## Ba2CuMoO6 [C2/m, No. 12]
ML-HSE results
predicted band-gap energy: 3.24 eV

## BaAl [R-3m, No. 166]
ML-r2SCAN+rVV10 results
bare plasma frequency ωpl: 1.57 eV

## Sr2AlB2 [Cmmm, No. 65]
ML-r2SCAN, quasi-harmonic to first order results
direction-averaged linear expansion coefficient αL(300 K) computed with the r2SCAN functional: 15.0 10⁻⁶/K

## Sb2Te2S [R-3m]
ML-r2SCAN+rVV10 results
average linear thermal expansion coefficient at 300 K: 16.6 10⁻⁶/K